At the ML model of a learned potential level, non-crystalline Sc<sub>2</sub>O<sub>3</sub>-SiO<sub>2</sub>-TiO<sub>2</sub> (37.9 mol% Sc<sub>2</sub>O<sub>3</sub> and 16.6 mol% TiO<sub>2</sub>, balance SiO<sub>2</sub>) shows a mass per unit volume of 3.28 g/cc.
According to ML-r²SCAN+rVV10, non-crystalline S<sub>50</sub>Te<sub>36</sub>Si<sub>10</sub>As<sub>4</sub> (remark: a learned potential made the glass) has a density (d) of 3.70 g/cc.
At the ML-HSE level, K<sub>5</sub>CuO<sub>2</sub>Te [P4/mmm, no. 123] shows a predicted band gap of 2.56 eV.
At the ML-r²SCAN level, the (100) CaMg<sub>7</sub>Zn<sub>3</sub>Pt<sub>6</sub>Au<sub>6</sub> surface [P1, no. 1] shows a WF of 4.02 eV.
At the ML-r²SCAN level, BaCr<sub>2</sub>SnS<sub>5</sub> [C2/m, no. 12] (temperature: 300) shows an average LTC at 300 K excluding isotope scattering, from r2SCAN Boltzmann transport calculations of 1.21 W/m-K.
According to ML-r²SCAN, SrCr<sub>2</sub>F<sub>11</sub> [Ibam, no. 72] has a predicted band gap of 0.00 eV.
According to ML-r²SCAN, non-crystalline W<sub>71</sub>H<sub>17</sub>Zn<sub>12</sub> (ρ = 2.346 g/cm³) (remark: a learned potential made the glass) has a low-frequency dielectric constant of 17.3.
According to ML-HSE, Li2Si3Au12 [Cmmm] has a predicted band gap of 0.00 eV.